Task: estimate the ML-r2SCAN+U result for SnTaSbO6 (P42nm).
Answer: electron band mass 1.29 mₑ

Q: What does ML-r2SCAN+rVV10 give for Cs6Li3O12Rb15Se3U (P4/mmm)?
A: The electron band mass is 3.1 mₑ.

Q: What does ML-r2SCAN, without spin-orbit coupling, over all directions give for H30C26S2O9 (P1)?
A: The electron band mass is 12.3 mₑ.

Task: estimate the ML-r2SCAN+rVV10 result for K2Pt2S4Zn (Fmmm).
Answer: electron band mass 0.82 mₑ

Q: What does ML-r2SCAN+rVV10 give for C16H12MnN6S4 (P2_1/c)?
A: The electron band mass is 6.6 mₑ.

Q: What does ML-r2SCAN+U+rVV10 give for Br6KMn2Rb (C2/c)?
A: The electron band mass is 0.47 mₑ.

Task: estimate the ML-r2SCAN+rVV10 result for Ge2In2KSe6Tl (C2).
Answer: electron band mass 0.57 mₑ

Task: estimate the ML-r2SCAN+rVV10 result for C9H11N3O2 (Cc).
Answer: electron band mass 6.7 mₑ

Q: What does ML-r2SCAN+rVV10 give for Cl2GeIRb (Cm)?
A: The electron band mass is 0.257 mₑ.

Q: What does ML-r2SCAN+rVV10 give for C8H19ClGaP (P-1)?
A: The electron band mass is 1.21 mₑ.

Task: estimate the ML-r2SCAN result for AgSO3F (P21).
Answer: electron band mass 0.57 mₑ

Q: What does ML-r2SCAN give for Ag2AlO4Rh (R-3m)?
A: The electron band mass is 0.59 mₑ.